Estimates for ideal, clean interfaces

When Ta2C(01-11) grown on LaS(100) is calculated with estimated r²SCAN+rVV10, the W_sep is 1.74 J/m².

When rhombohedral CuAlO2(01-12) grown on InSe(0001) (P6_3/mmc) is calculated with estimated r²SCAN+rVV10, the W_sep is 0.33 J/m².

When P63/mcm Y5Ge3(0001) on P63/mmc Cr2AlC(0001) is calculated with estimated r²SCAN+rVV10, the W_sep is 3.36 J/m².

We ran estimated r²SCAN+rVV10 on P63/mcm Sc5Ge3(0001) on R-3m KTbS2(0001) (remark: this method failed a lab check: work of separation) and found that its W_sep is 1.19 J/m².

We ran estimated r²SCAN+rVV10 on Pm-3m RbAu(110) on F-43m InP(110) and found that its W_sep is 0.72 J/m².

When Ni3Ge(110) grown on GaAs(110) is calculated with estimated r²SCAN+rVV10 (remark: this method failed a lab check: work of separation), the W_sep is 2.79 J/m².

We ran estimated r²SCAN+rVV10 on NbPd3(001) grown on CuAu3(110) and found that its W_sep is 3.71 J/m².

When HfSi(210) grown on ScSi(111) is calculated with estimated r²SCAN+rVV10, the W_sep is 2.61 J/m².

We ran estimated r²SCAN+rVV10 on PaOBr3(10-1) grown on NdS2(100) and found that its W_sep is 0.5 J/m².

When RuAl(100) grown on HoN(100) is calculated with estimated r²SCAN+rVV10 (remark: this method failed a lab check: work of separation), the W_sep is 3.27 J/m².

We ran estimated r²SCAN+rVV10 on Nb6C5(11-1) grown on Er(0001) and found that its W_sep is 3.66 J/m².

We ran estimated r²SCAN+rVV10 on V8N(110) grown on Gd2BiO2(001) and found that its W_sep is 3.18 J/m².